Rb5NbO4Cl2 (Amm2, no. 38) by ML-r2SCAN meta-GGA -> mean electron effective mass 0.6 m_e
Mg2HgO3 (P-3m1, no. 164), (0001) surface by ML-r2SCAN meta-GGA -> surface energy 0.9 J/m2